Output of a DFT surrogate for possibly hypothetical materials (not first-principles results).

formula	space group	functional	bulk modulus [GPa]
CaPd₂Bi	Fm3̄m	ML-r2SCAN	82
ZnH32C17N16O11	P1	ML-r²SCAN+rVV10	20
MgCa₃O₄	P6̄2c	ML-r2SCAN	118
ScZr₇Mg₁₀	Pm	ML-r2SCAN	60